Formula & Symmetry & Theory & Remark & Result \\
\hline
amorphous SiO$_{2}$–HfO$_{2}$ dielectric stack incorporating a layer of Ac–Bi–O with cation fractions of 75% Ac and 25% Bi & - & ML-r²SCAN & a learned potential made the glass; this method failed a lab check; the HfO2 is largely crystalline & ΔV$_{T}$ -0.742 V \\
a-Te-Sb (7 at.% Sb, balance Te) & - & ML-r2SCAN+rVV10 & a learned potential made the glass & ρ 5.82 g/cm3 \\
YCuHg2GeSbSe6 & P-1 & ML-r2SCAN+rVV10 & - & bulk elastic modulus 32.6 GPa \\
LaInRh2 & P4mm & ML-r2SCAN+rVV10 & - & unscreened plasma frequency 2.98 eV \\